Values estimated by a neural network for real and hypothetical materials (not first-principles results)

## HfScS [Cmcm]
ML-r²SCAN results
ρ: 7.37 g cm⁻³

## Mn8V40Si7Mo8As [R-3m]
ML-r²SCAN results
ρ: 6.88 g cm⁻³

## HfCrBiO6 [P42nm]
ML-r2SCAN+U results
ρ: 8.17 g cm⁻³

## Al2MgSiAs4 [Pmn21]
ML-r²SCAN results
ρ: 3.62 g cm⁻³

## TiK2F6 [P-3m1]
ML-r2SCAN+U+rVV10 results
ρ: 3.18 g cm⁻³

## Y4Ba4K8Se11SI3Br [Pm]
ML-r²SCAN results
ρ: 4.00 g cm⁻³

## SnZn2AuBa [P-62m]
ML-r²SCAN results
ρ: 8.02 g cm⁻³

## C9H5AsTe2 [P21/c]
ML-r2SCAN+rVV10 results
ρ: 2.91 g cm⁻³

## Cd9V4Nb2O24 [R-3]
ML-r²SCAN results
ρ: 5.76 g cm⁻³

## GaCu2AgS4 [I-42m]
ML-r²SCAN results
ρ: 4.63 g cm⁻³

## Ca4Pd6In [P6322]
ML-r²SCAN results
ρ: 6.65 g cm⁻³

## Zn2NbTi9 [P4/mmm]
ML-r²SCAN results
ρ: 5.42 g cm⁻³